Machine-learning estimates, not calculations

R-3m KNdS2(10-14) on P63/mmc AgAlO2(10-10) / ML-predicted r²SCAN+rVV10 / work per unit area to separate the interface into two free surfaces 0.73 J m⁻²
film of V3Si(110) on MgAu(110) / ML-predicted r²SCAN+rVV10 / work per unit area to separate the interface into two free surfaces 2.89 J m⁻²